Estimates, from a fitted model

For each compound: ML-estimated average atomic volume [Å³]; ML-estimated bulk modulus K [GPa]
BiSe0.35S0.65I is 30.8, 23.6
O8Rb2Re is 16.79, 22.4
H2Rb2RuS5 is 23.6, 16.0
Br4O12Sn is 15.64, 24.0
S4As5 is 26.0, 9.3
Cl2HgI4O6 is 21.2, 21.3
C5ClCrO5 is 17.52, 19.2
Br3Cr6FO7 is 14.75, 59
ClFe4K11O16 is 17.50, 39.8
Br2Nb2O7Pr2 is 15.87, 86
Ge16Ir7Lu6 (Fm-3m) is 17.76, 144
RbIn3Se5 is 30.9, 20.2
N12Na2Ni2O21 is 12.47, 23.6
NaYbV2O7 (P21/c) is 13.70, 76
BCa6H5KN3 (P-1) is 15.85, 52
La2SbCoO7 is 12.78, 153